formula & space group & system & theory & remark & result \\
\hline
Ba3Al2P4 & C2/c & P vacancy & ML-DD-RSH-CAM & further charges may be stable & (+/0) thermodynamic transition level above the valence band edge 1.59 eV \\
non-crystalline Ge0.31Te0.42Se0.27 & - & - & ML-r²SCAN+D3 & a learned potential made the glass & formation energy -0.03 eV atom⁻¹ \\